Rough figures, taken from calculations and perturbed at random

At the approximate HSE06 hybrid DFT level, B on Si's site next to interstitial Mn in diamond cubic Si (Fd-3m) (remark: at or just beyond a band edge in HSE06) shows an E(-1/0) - E_VBM of 0.94 eV.